# Learned estimates of DFT results for known or invented materials (not calculations)

crystal  symmetry  case  theory  remark  result
CaRh12B6  R-3m  -  ML-r²SCAN  -  resistivity at 300 K 49 μΩ cm
CdC5ONH5Cl2  C2/c  -  ML-r²SCAN+rVV10  without LO-TO splitting  top optical phonon 3465 cm⁻¹
Ni4NbMn5  P4/mmm  -  ML-r²SCAN  -  plasma frequency 3.91 eV
Li2GeGa2  R-3m  (10-11)-oriented surface  ML-r²SCAN  -  surface energy 0.64 J/m²
La3Zn2  P4/mmm  neutral Zn vacancy (V_Zn), Zn-rich  ML-r²SCAN  -  defect formation energy 1.02 eV
interface of β-Al0.5In0.25Ga1.25O3 with β-Al0.5Ga1.5O3 (substrate: β-AlGaO3(−201))  -  -  an ML model of a dielectric-dependent hybrid+SOC  this method failed a lab check  electron barrier from the first layer into the second 0.14 eV
Ra3Mo2S6N2  R-3m  -  ML-r²SCAN  -  mean electron mass 1.46 electron masses
MgSiP2  I-42d  Mg and Si on each other's sites, charge: 0  ML-r²SCAN  -  energy to exchange two nearby atoms 2.01 eV
amorphous SiO2-Ta2O5-La2O3 (26.4 mol% Ta2O5 and 12.5 mol% La2O3, balance SiO2)  -  -  ML-HSE06  a learned potential made the glass  estimated gap with tail states 5.16 eV
YSe/InP(100) metal-semiconductor junction  -  -  ML-r²SCAN  -  interface energy -0.20 J/m²
CaPtSnGe2  I4mm  -  ML-r²SCAN  -  plasma frequency 4.81 eV
Ti7Al8WC13  P4/mmm  neutral Al vacancy, Al-rich  ML-r²SCAN  -  defect formation energy 0.94 eV